Every entry in this file is a machine-learned estimate of what the listed functional would return, not a calculated or measured result. Some random noise has been added.

ML-estimated DFT-HSE06 | a pair made of the vanadium interstitial and the S interstitial in silicon-I | binding energy E$_{b}$ for neutral pair from neutral constituents (> 0 is attractive) | about 0.6 eV
The ML-estimated DFT-r2SCAN result for the interface segregation energy (lowest-energy interface site minus semiconductor bulk site) of a single F interstitial at the boundary between Ge(100) and a film of PtAl<sub>2</sub> (remark: an idealized interface) is -0.42 eV.
Within the ML-estimated DFT-r2SCAN approximation, the best-site segregation energy (interface minus semiconductor interior) for an extra Au atom between lattice sites at the buried interface of amorphous Zr<sub>0.7</sub>La<sub>0.3</sub>O<sub>1.85</sub>-covered Si(100) (remark: an idealized interface; a learned potential made the glass) takes the value -0.47 eV.
Note that the ML-estimated r2SCAN+rVV10 relaxed film-substrate work of separation for the In(101)/β-gallia-structured Al<sub>2</sub>O<sub>3</sub>(100) interface after the addition of 2/3 ML of O (remark: this method failed a lab check: a work of adhesion's change between two substrates) is 0.7 J m⁻².
ML-estimated r2SCAN+rVV10 relaxed film-substrate work of separation for the Au(111)/Y<sub>2</sub>SiO<sub>5</sub>(-111) interface after the addition of O at 0.55 monolayer coverage (remark: this method failed a lab check: a work of adhesion's change between two substrates): 1.1 J m⁻².
Property: trapping energy (energy released when the neutral cluster binds one more neutral interstitial); system: one Cl atom in an interstitial position added to a vacant site bordered by two Se in substitutional positions in diamond-cubic Ge (Fd-3m); ML-estimated DFT-HSE06 value: 2.89 eV.
ML-estimated DFT-r2SCAN predicts the segregation energy per atom (most stable interface position minus a position inside the semiconductor) for the S_Si substitutional defect at the Re/Si(100) interface (remark: an idealized interface) to be -1.7 eV.
For In(101) on ZnO(10-10) with O at a dose of 2.6e14 cm^-2 trapped beneath the film (remark: not checked against measurements), the relaxed work of separation (cost per unit area of detaching the film, with the impurity on the more favourable face) at the ML-estimated DFT-r2SCAN level of theory is 1.0 J m⁻².
ML-estimated DFT-HSE06 binding energy of the complex (energy cost of separating the pair) for neutral defects for a pair made of interstitial N and Br replacing Ge in zinc-blende Si0.5Ge0.5 (alloy in an ordered configuration): about 2.6 eV.
The value we adopt for the ML-estimated DFT-r2SCAN dopant segregation energy of HfN on SiGe(110) with a single Fe interstitial at the interface (remark: an idealized interface) is about -2.4 eV.
Our ML-estimated DFT-HSE06 estimate of the binding energy of the complex (neutral pair from neutral constituents, positive = bound) for a complex of an O-on-S substitution and an Au interstitial defect in molybdenite (MoS2) (P63/mmc) is about 0.7 eV.
The entry for an extra Co atom between lattice sites added to a vacancy with four As on neighbouring lattice sites in α-Ge records the ML-estimated DFT-HSE06 incremental binding energy (separate cluster and interstitial minus the combined complex, all neutral) as about 2.49 eV.
Density functional theory with ML-estimated DFT-r2SCAN puts the work of separation after relaxation for the Pt(001)-on-PdCoO<sub>2</sub>(01-12) interface carrying 8.7e14 atoms/cm² of C (remark: not checked against measurements) at 1.46 J m⁻².
As for Al on N's site next to Nb on N's site in Si2N2O (Cmc21), the E_b (positive = bound) for neutral defects with ML-estimated DFT-HSE06 comes out at about 0.63 eV.
